Values estimated by a neural network for known or invented materials (not first-principles results)

compound  symmetry  system  functional  solution energy referenced to the solute's elemental chemical potential [eV]
Zr  P63/mmc  Au at infinite dilution  ML-r²SCAN  -0.70
Ir  Im-3m  Cu at infinite dilution  ML-r²SCAN  0.46
W  Pm-3n  Si at infinite dilution  ML-r²SCAN  0.19